Output of a DFT surrogate for materials that may not exist (not simulated directly)

At the ML-r2SCAN+rVV10 and r2SCAN level, HgIn2S4 (space group I-4) shows a highest electromechanical coupling k² in the thickness-shear mode of 7.2 %.

At the ML-r2SCAN+rVV10 and r2SCAN level, SnAlAgS4 (space group I-4) shows a highest electromechanical coupling k² in the thickness-shear mode of 4.2 %.

According to ML-r2SCAN and PBEsol+U, Ca6CrB2N7 (space group P21212) has a highest electromechanical coupling k² in the thickness-shear mode of 3.4 %.

According to ML-r2SCAN+rVV10 and r2SCAN, Al2CdSe4 (space group I-4) has a highest electromechanical coupling k² in the thickness-shear mode of 2.1 %.

At the ML-r2SCAN+rVV10 and r2SCAN level, Ga4SiSb2Se (space group I-42m) shows a highest electromechanical coupling k² in the thickness-shear mode of 2.0 %.

According to ML-r2SCAN+rVV10 and r2SCAN, SnSr2Se4 (space group Ama2) has a highest electromechanical coupling k² in the thickness-shear mode of 14.4 %.

According to ML-r²SCAN, SrLuAl3O7 (space group Cmm2) has a highest electromechanical coupling k² in the thickness-shear mode of 6.7 %.

At the ML-r2SCAN+rVV10 and r2SCAN level, Mn2ScY3Se8 (space group R3) shows a highest electromechanical coupling k² in the thickness-shear mode of 0.3 %.

At the ML-r²SCAN level, Bi4ZnMgF16 (space group I422) shows a highest electromechanical coupling k² in the thickness-shear mode of 0.2 %.

According to ML-r²SCAN, HfMgLi2S4 (space group I-4m2) has a highest electromechanical coupling k² in the thickness-shear mode of 1.5 %.

At the ML-r2SCAN+rVV10 and r2SCAN level, GaO2H (space group Cmc21) shows a highest electromechanical coupling k² in the thickness-shear mode of 12.2 %.

At the ML-r²SCAN level, LaInMgF6 (space group P312) shows a highest electromechanical coupling k² in the thickness-shear mode of 8.0 %.

At the ML-r2SCAN+rVV10 and r2SCAN level, Bi2CaCs2 (space group Cmc21) shows a highest electromechanical coupling k² in the thickness-shear mode of 1.0 %.

According to ML-r2SCAN+rVV10 and r2SCAN, LaLiSiS4 (space group P21) has a highest electromechanical coupling k² in the thickness-shear mode of 7.1 %.

At the ML-r²SCAN level, Sc2DyPmO6 (space group R3) shows a highest electromechanical coupling k² in the thickness-shear mode of 1.1 %.

At the ML-r²SCAN level, Ta3LaO9 (space group C2) shows a highest electromechanical coupling k² in the thickness-shear mode of 25.5 %.

According to ML-r2SCAN+rVV10 and r2SCAN, CdGa2S4 (space group I-4) has a highest electromechanical coupling k² in the thickness-shear mode of 2.7 %.

According to ML-r2SCAN+rVV10 and r2SCAN, Zn4Se3O (space group R3m) has a highest electromechanical coupling k² in the thickness-shear mode of 1.0 %.

According to ML-r2SCAN+rVV10 and r2SCAN, PrCsSiSe4 (space group P21) has a highest electromechanical coupling k² in the thickness-shear mode of 1.0 %.

At the ML-r²SCAN level, LiAsTeO6 (space group P42nm) shows a highest electromechanical coupling k² in the thickness-shear mode of 0.2 %.

At the ML-r²SCAN level, Zr31BiO64 (space group I-4m2) shows a highest electromechanical coupling k² in the thickness-shear mode of 5.9 %.

At the ML-r2SCAN+rVV10 and r2SCAN level, Mn7HgTe8 (space group F-43m) shows a highest electromechanical coupling k² in the thickness-shear mode of 0.2 %.

At the ML-r²SCAN level, BiScAs2O8 (space group I-4m2) shows a highest electromechanical coupling k² in the thickness-shear mode of 2.8 %.

According to ML-r2SCAN+U and HSE06, MgSr3Si2O9 (space group C2) has a highest electromechanical coupling k² in the thickness-shear mode of 2.9 %.